# Surrogate-model predictions for materials that may not exist (not first-principles results)

| Formula | Space group | System | Theory | Remark | Result |
|---|---|---|---|---|---|
| HfSbRe | Imma | (121) surface plane | ML-RPBE | - | adsorption energy of O by RPBE -1.78 eV |
| amorphous SiO2/HfO2 with an oxide layer of 75% Y and 25% Ac | - | - | ML-r²SCAN | a learned potential made the glass; this method failed a lab check; the HfO2 is largely crystalline | threshold shift -0.459 V |
| Ni(111)/TaN-terminated ε-Fe2N-type Ta2N(11−21) | - | - | ML-r2SCAN+rVV10 | this method failed a lab check | work of separation 4.44 J/m² |
| Ba2GaO7H7 | C2/c | - | ML-r²SCAN | - | energy of formation -1.78 eV/atom |
| a-Al0.5La0.5O1.09N0.27/GaN insulator-semiconductor interface | - | - | ML-r2SCAN with hybrid band edges | a learned potential made the glass; this method failed a lab check | electron barrier 1.64 eV |
| Sn3SiO8 | P3221 | - | ML-r2SCAN, quasi-harmonic to first order | - | mean linear thermal expansion at 300 K by r2SCAN 8.5 10⁻⁶/K |
| Ti2Ho2SiO9 | P21/c | - | ML-HSE | 4f levels left out | predicted band gap 4.78 eV |
| glassy arsenic-tellurium-selenium (22 at.% As, 9 at.% Te and 69 at.% Se) | - | - | an ML model of a learned potential | - | density 4.37 g/cm³ |